Neural-network predictions for known or invented materials.

| compound | symmetry | functional | direct absorption onset at α = 10 μm⁻¹ [eV] |
|---|---|---|---|
| CsPHS₃ | No. 8 | ML-r²SCAN+rVV10 shifted to the HSE06 gap | 4.24 |
| CoZrF₆ (cobalt zirconium hexafluoride) | No. 148 | ML-r²SCAN+U shifted to the HSE06 gap | 7.19 |
| Na5PuO6 | C2/m | ML-r²SCAN shifted to the HSE06 gap | 3.73 |
| C₁₆H₁₁Cl₂NOSe | No. 2 | ML-r²SCAN+rVV10 shifted to the HSE06 gap | 3.59 |
| ordered InSe₀.₂₅S₀.₇₅ | No. 194 | ML-r²SCAN+rVV10 shifted to the HSE06 gap | 2.97 |
| indium calcium iodide (In₂CaI₅) | No. 4 | ML-r²SCAN+U+rVV10 shifted to the HSE06 gap | 2.69 |
| tin technetium vanadium iodide (SnTcVI₆) | No. 149 | ML-r²SCAN+U+rVV10 shifted to the HSE06 gap | 1.50 |
| Mn2ZnIn2NiF15 | Cmc21 | ML-r²SCAN+U shifted to the HSE06 gap | 4.58 |
| LaSbOSe2 | P4/nmm | ML-r²SCAN+rVV10 shifted to the HSE06 gap | 0.63 |
| NaMoO₂(VO₄) | No. 19 | ML-r²SCAN shifted to the HSE06 gap | 4.13 |
| MnO(SeO₄) | No. 2 | ML-r²SCAN+U shifted to the HSE06 gap | 2.10 |
| Bi₆BeO₇(PO₄)₂ | No. 5 | ML-r²SCAN shifted to the HSE06 gap with spin–orbit coupling | 4.40 |
| SrTa(BO₃)₂ | No. 2 | ML-r²SCAN+U shifted to the HSE06 gap | 3.11 |
| Sn₈Ge₂Te₃Se₉ | No. 150 | ML-r²SCAN+rVV10 shifted to the HSE06 gap | 1.54 |
| sodium magnesium hydride (Na₂MgH₄) | No. 62 | ML-r²SCAN shifted to the HSE06 gap | 5.69 |
| SrCo₂(P₂O₇)₂ | No. 1 | ML-r²SCAN+U shifted to the HSE06 gap | 2.83 |
| intermetallic Rb₃AgIn₄ | No. 59 | ML-r²SCAN shifted to the HSE06 gap | 1.31 |
| CuC₆N₂H₄SCl | No. 46 | ML-r²SCAN+rVV10 shifted to the HSE06 gap | 1.96 |
| ScCdHgPSeS | No. 6 | ML-r²SCAN+rVV10 shifted to the HSE06 gap | 2.66 |
| francium cadmium chloride (Fr₂CdCl₅) | No. 107 | ML-r²SCAN+U+rVV10 shifted to the HSE06 gap | 1.51 |
| gadolinium copper scandium oxide (GdCu₂ScO₄) | No. 164 | ML-r²SCAN shifted to the HSE06 gap | 3.84 |
| CaMg3Ge2O8 | Fddd | ML-r²SCAN shifted to the HSE06 gap | 6.22 |
| dysprosium iron aluminum sulfide (Dy₃FeAlS₇) | No. 173 | ML-r²SCAN shifted to the HSE06 gap | 3.71 |
| potassium cadmium bromide (K₄Cd₃Br₁₀) | No. 139 | ML-r²SCAN+rVV10 shifted to the HSE06 gap | 4.46 |
| C7H5CaNO5 | P21/c | ML-r²SCAN+rVV10 shifted to the HSE06 gap | 4.91 |
| CsAs4O6I | P6/mmm | ML-r²SCAN shifted to the HSE06 gap | 4.50 |
| BiSb3S6 | P21/m | ML-r²SCAN+rVV10 shifted to the HSE06 gap | 2.27 |
| Sb8Te3S9 | P6322 | ML-r²SCAN+rVV10 shifted to the HSE06 gap | 1.75 |
| BaB₄H₁₄ | No. 12 | ML-r²SCAN+rVV10 shifted to the HSE06 gap | 7.54 |
| NaMnTl₄CdCl₁₂ | No. 5 | ML-r²SCAN+U+rVV10 shifted to the HSE06 gap | 1.40 |
| SrMn(SO₄)₂ | No. 35 | ML-r²SCAN+U shifted to the HSE06 gap | 8.08 |
| francium bismuth sulfide (FrBiS₂) | No. 166 | ML-r²SCAN+rVV10 shifted to the HSE06 gap | 2.97 |